In0.375Ga0.625As0.25Sb0.75/In0.25Al0.75As0.5625Sb0.4375 on In0.875Al0.125As(001) by ML-HSE06 + SOC (remark: this method failed a lab check) → electron barrier from the first layer into the second 0.56 eV
triclinic Co2ZnBaF8 (P-1, triclinic), (001) surface plane by ML-r2SCAN+U → surface energy 0.43 J/m2
amorphous Ga16Ge4S80 by ML-r2SCAN+rVV10 (remark: a learned potential made the glass) → density 2.54 g/cm³
K2PaF7 (C2/c) by ML-DFT-r2SCAN → bulk modulus 41.3 GPa
amorphous Zn32Al28In24W16 oxide by ML-r2SCAN+rVV10 (remark: a learned potential made the glass) → formation energy -2.23 eV/atom
monoclinic Np3KO9 (Pm, monoclinic), K_{Np} defect, optimal growth conditions for forming the defect by ML-r2SCAN with HSE06 band edges (remark: further charges may be stable) → formation energy with Fermi level in mid gap 4.25 eV
rhombohedral Ti2CuS4 (R-3m, rhombohedral), Cu/Ti site exchange, charge: 0 by ML-DFT-r2SCAN → energy to exchange two nearby atoms 1.29 eV
hexagonal tetraarsenic trisulfide (P63mc, hexagonal), (11-20) surface plane, from the bulk band edges by ML-r2SCAN+rVV10 → ionization energy 5.73 eV
amorphous Co62Al22B7Hf9 by ML-DFT-r2SCAN (remark: a learned potential made the glass; the modulus is about 15% above a fully relaxed glass's) → Young's modulus 151 GPa
amorphous SiO2/HfO2 interface modified by an oxide layer of 50 at.% Mo and 50 at.% Te on a cation basis by ML-DFT-r2SCAN (remark: a learned potential made the glass; this method failed a lab check; the HfO2 is largely crystalline) → threshold shift -0.651 V
amorphous SiO2–La2O3–ZrO2 (62.2 mol% SiO2, 22 mol% La2O3, 15.9 mol% ZrO2) by ML-r2SCAN+rVV10 (remark: a learned potential made the glass) → Young's modulus 80 GPa
junction between β-(AlxGa1−x)2O3 (x = 0.375) and β-AlxLu1−xGaO3 (x = 0.75), pseudomorphic on β-Ga2O3(001) by an ML model of a dielectric-dependent hybrid + SOC (remark: this method failed a lab check) → hole barrier from the first layer into the second -0.04 eV